Machine-learning estimates, not calculations

film of cubic BeSe (111)A on rhombohedral InSe (0001) | estimated r2SCAN+rVV10 | work of separation 0.26 J/m²
film of hexagonal Hf (10-11) on hexagonal Tb (10-11) | estimated r2SCAN+rVV10 | work of separation 2.7 J/m²
P31c Ge3N4(10-10) on P21/c Ca3WO6(10-1) | estimated r2SCAN+rVV10 | work of separation 2.42 J/m²
Fm-3m Cu(110) on Pm-3m LaMg(110) | estimated r2SCAN+rVV10 | work of separation 2.74 J/m²
Nb (110)–PbWO4 (101) interface | estimated r2SCAN+rVV10 (remark: this method failed a lab check: a work of adhesion's change between two substrates) | work of separation 1.14 J/m²
film of cubic Cu (110) on tetragonal SrMoO4 (112) | estimated r2SCAN+rVV10 (remark: this method failed a lab check: work of separation) | work of separation 0.86 J/m²
Fd-3m LaRh2(100) on Fm-3m Al(100) | estimated r2SCAN+rVV10 | work of separation 3.94 J/m²
TiN (001)–4H-type SiC (11−20) interface | estimated r2SCAN+rVV10 (remark: this method failed its lab check) | work of separation 2.15 J/m²